Wherever a method is named below, the value is a machine-learned estimate of what it would give, not a calculation or measurement. Some random noise has been added.

The estimated HSE06 prediction for the pairwise binding energy of F occupying one O site adjacent to substitutional Sr on the Hf site in hafnon, HfSiO4 (remark: all defects neutral) is about 6.5 eV.
The estimated HSE06 pairwise binding energy for Sb on the Ge sublattice and the Zr interstitial in adjacent positions in the SiGe (F-43m) lattice (remark: all defects neutral) is 0.30 eV.
For the energy of segregation (dopant at the optimal interface site minus dopant in the semiconductor) of one Ge atom in place of a host Si atom located at the Si(001)/Zr2Ag boundary (remark: an idealized interface), estimated r2SCAN yields -0.1 eV.
Next is a single Cr interstitial placed at the Zn-on-Ge(001) interface (remark: an idealized interface), where estimated r2SCAN puts the minimum segregation energy (interface minus semiconductor interior, at the most favourable site) at -1.9 eV.
For substitutional C on the Si site located at the Si(110)/Nb3Ga2 boundary (remark: an idealized interface), estimated r2SCAN gives the segregation energy (negative when the best interface site is more stable than a site inside the semiconductor) as -0.67 eV.
When CrB-type VB(101) coated with Cu3Au(111), with O at a dose of 8.9e14 cm^-2 at the boundary (remark: not checked against measurements) is treated with estimated r2SCAN, the relaxed interfacial work of separation is about 0.1 J/m².
In estimated r2SCAN+rVV10, the interfacial work of separation (both surfaces relaxed, impurity retained by the one that binds it more strongly) associated with the Ti(0001)/Al-ended Ti2AlC(0001) (211 MAX structure) stack with 1/4 ML of B between the layers (remark: this method has passed no lab check, and failed one on pairs that react) is about 3.45 J/m².
We consider a single Bi atom replacing Ge next to one Sn atom in place of a host Ge atom in germanium, for which the estimated HSE06 neutral-pair binding energy is 0.7 eV.
Density functional theory with estimated r2SCAN puts the interface segregation energy (referenced to the dopant inside the semiconductor, negative if the best interface site attracts it) for the H_i defect at the interface that Si(110) forms with WGe2 (remark: an idealized interface) at -0.8 eV.
For hexagonal La2O3 with Br occupying one O site sitting right next to the Re_La substitutional defect (remark: all defects neutral), estimated HSE06 gives the binding energy as about 0.9 eV.
Within the estimated r2SCAN+rVV10 approximation, the separation energy per unit area (after relaxation, impurity kept on the side that minimizes the energy) for an overlayer of Cu(111) on corundum-type Al2O3(11-20) with a sheet density of 9.4e14 B atoms per cm² at the buried interface (remark: this method failed a lab check: a work of adhesion's change between two substrates) takes the value 1.4 J/m2.
The estimated r2SCAN result for the interfacial dopant segregation energy of the Co interstitial at the interface between ScPd3 (relaxed from COD 1523568) and Ge(111) (remark: an idealized interface) is -2.0 eV.
Note on an extra S atom between lattice sites at the plane of contact between ErBi and Si(110) (remark: an idealized interface): best-site segregation energy (interface minus semiconductor interior) with estimated r2SCAN is about -4.0 eV.
For reference, the estimated r2SCAN segregation energy (minimum dopant energy over interface sites minus its energy within the semiconductor) for Hf5Si3 on Ge(001) with the Hf interstitial at the interface (remark: an idealized interface) is -2.85 eV.
The pair binding energy that estimated HSE06 assigns to a single Au atom replacing Mg immediately neighbouring Cr at an interstitial site in rock-salt MgO (remark: all defects neutral) is about 6.61 eV.
Result for the Ru_i defect paired with the Li_Zr substitutional defect at nearest-neighbour distance in monoclinic ZrO2, estimated HSE06 level, neutral-state binding energy: about 6.19 eV.
Entry for a single N atom replacing Si directly beside Sc substituting for Si in SiGe: estimated HSE06 pair stabilization energy (energy saved by combining two neutral defects into a neutral complex) = 1.2 eV.
